Within ML-DFT-HSE06, F5 Hf1 [C2/c] is found to have an optical permittivity ε<sub>opt</sub> of 2.4. Within ML-DFT-r2SCAN, Zr2CdSi4Pb2O15 [C2] is found to have an optical permittivity ε<sub>opt</sub> of 3.8. Within ML-DFT-HSE06, RbBS3 [P21/c] is found to have an optical permittivity ε<sub>opt</sub> of 3.7. Cs1 Eu1 O2 [R-3m] was studied in ML-DFT-HSE06, where its optical permittivity ε<sub>opt</sub> equals 3.7. Ga1 In1 Mg1 O4 [R3m] was studied in ML-DFT-r2SCAN, where its r2SCAN high-frequency relative permittivity equals 3.7. F12 P2 Sr1 [P-4m2] was studied in ML-DFT-r2SCAN, where its r2SCAN high-frequency relative permittivity equals 1.9. Within ML-DFT-HSE06, Be1 O8 Re2 [P-3m1] is found to have an optical permittivity ε<sub>opt</sub> of 2.9. Within ML-DFT-r2SCAN, Al5 Li3 Ni2 S10 [P2<sub>1</sub>] is found to have a r2SCAN high-frequency relative permittivity of 5.4. Within ML-DFT-HSE06, GaMn3O6 [P63/mcm] is found to have an optical permittivity ε<sub>opt</sub> of 4.9. Within ML-DFT-r2SCAN, Ba2 Hg1 Se2 [P4/nmm] is found to have an optical permittivity ε<sub>opt</sub> of 6.5. Mn2 O6 Ru1 Ta1 [R3] was studied in ML-r2SCAN+U and HSE06, where its optical permittivity ε<sub>opt</sub> equals 5.8. Within ML-DFT-HSE06, Rb3WO3F3 [R3] is found to have an optical permittivity ε<sub>opt</sub> of 2.3. Within ML-DFT-r2SCAN, K4Na2Ag6Ge3S12 [P21/c] is found to have an optical permittivity ε<sub>opt</sub> of 4.8. As3 O12 Sb1 Ti1 [R3c] was studied in ML-DFT-HSE06, where its optical permittivity ε<sub>opt</sub> equals 3.1. La6ErS2NO7 [P-1] was studied in ML-DFT-r2SCAN, where its optical permittivity ε<sub>opt</sub> equals 5.0. Ba2 Ni1 O4 [P2<sub>1</sub>/c] was studied in ML-DFT-HSE06, where its optical permittivity ε<sub>opt</sub> equals 4.4.